Approximate values from a learned model for real and hypothetical materials (not first-principles results)

Cu2BeBS4 in I-4, (123) surface by ML-r2SCAN+rVV10 → specific surface energy 0.76 J m⁻²
O in the Cu matrix (T = 500 K) by ML-DFT-r2SCAN → Gibbs free energy of grain boundary segregation -0.87 eV
Cs3TiOCl5 in P-1 by ML-DFT-r2SCAN → estimated band-gap energy 3.33 eV
non-crystalline BPNH (atomic ratio B:P:N:H = 12:13:12:63, 2.153 g/cc) by ML-r2SCAN+rVV10 (remark: a learned potential made the glass) → energy of formation -0.19 eV per atom
CaSc2O4 in Pnma, No. 62, missing scandium atom (v_Sc), at the allowed chemical potentials that minimize its formation energy by ML-r2SCAN with HSE06 band edges (remark: further charges may be stable) → formation energy (E_F = E_g/2) 1.01 eV
La3RuPt2 in Cmmm, No. 65, (001) surface plane by ML-DFT-r2SCAN → WF 2.88 eV
K3Ag5F16 in P422, No. 89, at a temperature of 300 K by ML-DFT-r2SCAN → κ_L (isotopically pure) 0.70 W/m·K
Ni8VO9 in P-3m1, No. 164 by ML-r2SCAN+U → rigidity modulus 103 GPa
CsV2O4(IO3)3 in Ima2, No. 46 by ML-DFT-r2SCAN → enthalpy of formation -1.27 eV per atom
KAg3Sn4Ge3Hf3As12 in C2, No. 5 by ML-DFT-HSE06 → estimated band-gap energy 0.70 eV
K2Sb4O11 in P1 by ML-DFT-r2SCAN → electronic part of the relative permittivity (ε_el) 3.32
Fe (110)/NaF (001) interface by ML-r2SCAN+rVV10 (remark: this method failed a lab check) → ideal work of separation 0.43 J m⁻²